A fitted model's guesses for known or invented materials (not simulated directly).

When amorphous La-Si-Zr-O (cation ratio La:Si:Zr = 72:17:11) is calculated with ML-r²SCAN with HSE06's shift (remark: a learned potential made the glass; this method failed a lab check), the predicted optical gap E<sub>opt</sub> from Tauc extrapolation is 5.31 eV.